Throughout this document, values are a machine-learned model's estimates of what the named functional would produce, not calculations or measurements. Some random noise has been added.

The neutral-pair binding energy (positive when the pair is more stable than its separate neutral parts) obtained with estimated HSE06 for the nearest-neighbour pair of an extra Zr atom between lattice sites and Y occupying one B site in zinc-blende BAs is 1.85 eV.
Next is one Ga atom in place of a host Ge atom at an interface site in the Ti2Cu3 (relaxed from COD 1525232)/Ge(001) stack (remark: an idealized interface), where estimated r2SCAN puts the segregation energy (final minus initial energy as the dopant leaves the semiconductor interior for the best interface site) at about -0.50 eV.
The estimated HSE06 value of the pairing energy (isolated neutral defects minus neutral pair, positive if bound) for an extra Ti atom between lattice sites and Ta at an interstitial site in adjacent positions in the La2O3 (P-3m1) lattice is 0.2 eV.
Estimated HSE06 predicts the binding energy (cost of moving the two defects far apart, all species neutral) for Fe on the Si sublattice paired with Bi substituting for Si at nearest-neighbour distance in Si3N4 (P63/m) to be 4.9 eV.
As for a complex of the Sb_Ge substitutional defect and a substitutional O atom at nearest-neighbour separation in Ge (Fd-3m), the defect binding energy (pair and separate parts all uncharged, positive means bound) with estimated HSE06 comes out at 1.2 eV.
